At the ML-r2SCAN+rVV10 level, the Co(OH)2 bilayer (remark: this method failed a lab check) shows a work of separation of 0.621 J/m².

According to ML-r2SCAN+rVV10, the Bi4S3Se3 bilayer (remark: this method failed a lab check) has a work of separation of 0.286 J/m².

At the ML-r2SCAN+rVV10 level, the Mn2Ga2Ge5 bilayer (remark: this method failed a lab check) shows a work of separation of 0.405 J/m².

According to ML-r2SCAN+rVV10, the TiSe2 bilayer (remark: this method failed a lab check) has a work of separation of 0.329 J/m².

At the ML-r2SCAN+rVV10 level, the AcAgP2Se6 bilayer (remark: this method failed a lab check) shows a work of separation of 0.264 J/m².

According to ML-r2SCAN+rVV10, the GeCoTe4 bilayer (remark: this method failed a lab check) has a work of separation of 0.501 J/m².

According to ML-r2SCAN+rVV10, the SiS2 bilayer (remark: this method failed a lab check) has a work of separation of 0.232 J/m².

At the ML-r2SCAN+rVV10 level, the OsOI2 bilayer (remark: this method failed a lab check) shows a work of separation of 0.296 J/m².

At the ML-r2SCAN+rVV10 level, the NiGa2Se4 bilayer (remark: this method failed a lab check) shows a work of separation of 0.272 J/m².

At the ML-r2SCAN+rVV10 level, the AlSiTe3 bilayer (remark: this method failed a lab check) shows a work of separation of 0.246 J/m².

According to ML-r2SCAN+rVV10, the Li2MoSe4 bilayer (remark: this method failed a lab check) has a work of separation of 0.226 J/m².

At the ML-r2SCAN+rVV10 level, bilayer CdBr2 (remark: this method failed a lab check) shows a work of separation of 0.185 J/m².

According to ML-r2SCAN+rVV10, the BiRuTe4 bilayer (remark: this method failed a lab check) has a work of separation of 0.517 J/m².

According to ML-r2SCAN+rVV10, the FeCl2 bilayer (remark: this method failed a lab check) has a work of separation of 0.207 J/m².

According to ML-r2SCAN+rVV10, bilayer ZrTeS4 (remark: this method failed a lab check) has a work of separation of 0.254 J/m².

According to ML-r2SCAN+rVV10, the HgCdPBr bilayer (remark: this method failed a lab check) has a work of separation of 0.361 J/m².

According to ML-r2SCAN+rVV10, the FeS bilayer (remark: this method failed a lab check) has a work of separation of 0.329 J/m².

At the ML-r2SCAN+rVV10 level, the BaTeS3 bilayer (remark: this method failed a lab check) shows a work of separation of 0.365 J/m².

According to ML-r2SCAN+rVV10, the ZnAsS3 bilayer (remark: this method failed a lab check) has a work of separation of 0.268 J/m².

According to ML-r2SCAN+rVV10, bilayer PdI2O6 (remark: this method failed a lab check) has a work of separation of 0.803 J/m².

At the ML-r2SCAN+rVV10 level, bilayer Bi2Te3 (remark: this method failed a lab check) shows a work of separation of 0.301 J/m².

At the ML-r2SCAN+rVV10 level, the ThTeSe bilayer (remark: this method failed a lab check) shows a work of separation of 0.295 J/m².

At the ML-r2SCAN+rVV10 level, the Nb2SnTe4 bilayer (remark: this method failed a lab check) shows a work of separation of 0.341 J/m².

According to ML-r2SCAN+rVV10, the Bi2TeS2 bilayer (remark: this method failed a lab check) has a work of separation of 0.278 J/m².

According to ML-r2SCAN+rVV10, bilayer NiTe (remark: this method failed a lab check) has a work of separation of 0.607 J/m².

According to ML-r2SCAN+rVV10, the NbFeTe4 bilayer (remark: this method failed a lab check) has a work of separation of 0.365 J/m².

According to ML-r2SCAN+rVV10, the Nb2NiTe6 bilayer (remark: this method failed a lab check) has a work of separation of 0.356 J/m².

According to ML-r2SCAN+rVV10, the SrSb2O4 bilayer (remark: this method failed a lab check) has a work of separation of 0.311 J/m².

At the ML-r2SCAN+rVV10 level, the Zr2Te bilayer (remark: this method failed a lab check) shows a work of separation of 0.481 J/m².

At the ML-r2SCAN+rVV10 level, the MoCoSO6 bilayer (remark: this method failed a lab check) shows a work of separation of 0.427 J/m².

At the ML-r2SCAN+rVV10 level, the Cu2WS4 bilayer (remark: this method failed a lab check) shows a work of separation of 0.274 J/m².

At the ML-r2SCAN+rVV10 level, the SnBi2Te4 bilayer (remark: this method failed a lab check) shows a work of separation of 0.310 J/m².